# A fitted model's guesses for possibly hypothetical materials

crystal, space group, theory, remark, result
Li3LaAs2, R-3m, ML-r2SCAN+rVV10 shifted to the HSE06 gap, -, predicted absorption onset relative to the band gap 0.64 eV
BaMgIn, No. 62, ML-r²SCAN, -, density of states at the Fermi level 0.9 per eV per atom
CdSe/In0.6875Ga0.3125As0.1875P0.8125 on GaAs(001), -, ML-HSE06+SOC, -, predicted band gap of In0.6875Ga0.3125As0.1875P0.8125 1.4 eV
Nd3Zn3SbGe2O14, No. 1, ML-HSE, 4f levels left out, predicted direct band gap 4.5 eV
barium selenite, No. 11, ML-r²SCAN, -, band strength A of the most intense IR absorption 755 km/mol
Sr3Ni7Cu2, No. 166, ML-r²SCAN, -, ε2^inter(1 eV) 39
KLi2AsSe4, No. 121, ML-r2SCAN+rVV10, -, hole effective mass along c 1.7 mₑ
SrCaOS, No. 186, ML-r²SCAN, -, highest piezoelectric harvester figure of merit 3.7 GPa